Machine-learning estimates, not calculations

We ran ML-estimated r2SCAN+rVV10 on the tetragonal NbIr(100)/orthorhombic TlI(010) interface (remark: this method failed a lab check: work of separation) and found that its work of interfacial separation is 1.31 J/m^2.

We ran ML-estimated r2SCAN+rVV10 on the hexagonal GaN(101̄0)/orthorhombic Sr₂Ge(100) interface and found that its work of interfacial separation is 1.6 J/m^2.

We ran ML-estimated r2SCAN+rVV10 on I4/mmm Pt2Si(100) on Pm-3m ScF3(110) (remark: this method failed a lab check: work of separation) and found that its work of interfacial separation is 0.39 J/m^2.

When I41/amd YSi2(103) on P4/mmm TaRu(110) is calculated with ML-estimated r2SCAN+rVV10, the work of interfacial separation is 3.61 J/m^2.

We ran ML-estimated r2SCAN+rVV10 on the cubic V₃Si(100)/rhombohedral CuCrO₂(11̄02) interface (remark: this method failed a lab check: work of separation) and found that its work of interfacial separation is 2.14 J/m^2.

When the orthorhombic Ca₂SiO₄(010)/hexagonal K₃P(101̄0) interface is calculated with ML-estimated r2SCAN+rVV10, the work of interfacial separation is 0.94 J/m^2.

We ran ML-estimated r2SCAN+rVV10 on La(001) on TiSi(210) (FeB structure) (remark: this method has passed no lab check, and failed one on pairs that react) and found that its work of separation (WoS) is 2.14 J/m^2.

When Fm-3m LuS(100) on P63/mmc Li3As(0001) is calculated with ML-estimated r2SCAN+rVV10 (remark: this method failed a lab check: work of separation), the work of interfacial separation is 0.76 J/m^2.

When Pnma LaBO3(100) on P-3m1 MgAl2C2(10-11) is calculated with ML-estimated r2SCAN+rVV10, the work of interfacial separation is 1.27 J/m^2.

We ran ML-estimated r2SCAN+rVV10 on Fd-3m HfW2(100) on I-4 ZnAl2Se4(100) (remark: this method failed a lab check: work of separation) and found that its work of interfacial separation is 2.71 J/m^2.

We ran ML-estimated r2SCAN+rVV10 on the hexagonal LaZn₅(0001)/cubic Al(111) interface and found that its work of interfacial separation is 2.42 J/m^2.

When the triclinic In₄Sn₃O₁₂(001)/cubic LuNiSb(110) interface is calculated with ML-estimated r2SCAN+rVV10, the work of interfacial separation is 2.32 J/m^2.

We ran ML-estimated r2SCAN+rVV10 on TiN(001) on top of Li₂O(110) (antifluorite structure) (remark: this method failed a lab check: a work of adhesion's change between two substrates) and found that its work of separation (WoS) is 0.89 J/m^2.

We ran ML-estimated r2SCAN+rVV10 on Fd-3m Ti2C(110) on P4/mbm Mo3B2(110) and found that its work of interfacial separation is 6.35 J/m^2.

When Cmcm YGe3(010) on F-43m ZnSe(100) is calculated with ML-estimated r2SCAN+rVV10 (remark: this method failed a lab check: work of separation), the work of interfacial separation is 1.67 J/m^2.

When Fd-3m MgCu2(110) on Pn-3m Ag2O(110) is calculated with ML-estimated r2SCAN+rVV10 (remark: this method failed a lab check: work of separation), the work of interfacial separation is 3.01 J/m^2.